# Approximate values from a learned model (not calculations)

BO12Th3Zr2 (I4mm) by ML-r²SCAN -> hole mass parallel to the c-axis 4 m_e